Surrogate-model predictions for known or invented materials (not simulated directly)

ML-r²SCAN gives Zr3Cu4Si2 on Si(110) an interfacial energy γ of 0.63 J/m².